Surrogate-model predictions

{"formula": "orthorhombic BaCu2Se2(101) on rhombohedral Sb2Te2Se(0001)", "xc": "ML-r2SCAN+rVV10", "interface separation energy [J m⁻²]": 0.4}
{"formula": "Fm-3m Ac(111) on Fd-3m LuIr2(111)", "xc": "ML-r2SCAN+rVV10", "interface separation energy [J m⁻²]": 3.5}
{"formula": "Pm-3m BaMoO3(100) on Fm-3m ErAs(100)", "xc": "ML-r2SCAN+rVV10", "interface separation energy [J m⁻²]": 2.5}
{"formula": "cubic PdCu3(110) on hexagonal Ho(10-11)", "xc": "ML-r2SCAN+rVV10", "interface separation energy [J m⁻²]": 3.7}
{"formula": "cubic PbSe(110) on orthorhombic CaTiO3(001)", "xc": "ML-r2SCAN+rVV10", "interface separation energy [J m⁻²]": 0.5}
{"formula": "cubic YPt3(110) on orthorhombic BaAg2(011)", "xc": "ML-r2SCAN+rVV10", "interface separation energy [J m⁻²]": 2.7}
{"formula": "Pm-3m CoAl(110) on Pnma Na2S5(110)", "xc": "ML-r2SCAN+rVV10", "remark": "this method failed a lab check: work of separation", "interface separation energy [J m⁻²]": 2}
{"formula": "hexagonal Sr(10-10) on cubic V3Sn(100)", "xc": "ML-r2SCAN+rVV10", "interface separation energy [J m⁻²]": 1.8}